Properties predicted by machine learning for materials that may not exist (not simulated directly):

crystal & theory & remark & result \\
\hline
LaRh2 on BeTe(110) & ML-r²SCAN & - & interfacial energy γ -0.32 J/m2 \\
AlAs/Al0.5625Ga0.4375As on In0.018Ga0.982As(110) & ML-HSE06+SOC & this method failed a lab check & conduction-band edge of Al$_{0.5625}$Ga$_{0.4375}$As above that of AlAs 0.24 eV \\